Estimates, from a fitted model

For each compound: ML-estimated heat of formation [eV/atom]; ML-estimated compression modulus [GPa]; ML-estimated Young modulus [GPa]; ML-estimated point of fusion [K]
Er3Ba0.35Hg0.15SnS7: -1.8, 69, 82, 1563
MoH: 0.01, 229, 246, 1466
TlV4Ni10: -0.09, 185, 215, 1443
Cd(HS)2: -0.39, 18.7, 24.2, 694
LaLi3: 0.01, 18.5, 18.6, 598
Cd2N6: 0.53, 38.6, 41.9, 659
Al3TlSb3I18Cl3: -0.65, 10.3, 13.0, 491
SrSn3: -0.49, 40.4, 53, 940
Pb2Mn [I4/mcm, #140]: 0.06, 43.6, 55, 736
BaCs2SbSe2Te3: -1.1, 18.0, 26.0, 977
ytterbium(II) fluoride (YbF2) [I4/mmm, #139]: -4.0, 83, 98, 1667
Zr2Sb2Se [P-3m1]: -1.0, 77, 99, 1775
diiodine trioxide (I2O3): -0.36, 29.0, 44.8, 614
BaI2H12O6: -1.2, 17.6, 19.7, 559
GeRu2: -0.12, 236, 232, 1721
ZrN0.392P0.168: -1.5, 165, 229, 2442
IrPO4: -1.7, 107, 152, 1327
Rb9MgIn3AgSb7: -0.51, 20.8, 25.1, 901
YbZnCl5: -2.0, 19.6, 26.0, 775
TmBi1.94La0.06IO4: -2.1, 75, 91, 1475
YbEuO3 [Pnma, #62]: -3.6, 148, 175, 2409
CdCl2(H2O)6: -1.1, 24.3, 27.2, 534
VRh5: -0.20, 251, 355, 1909
CePdO4: -2.1, 170, 162, 1718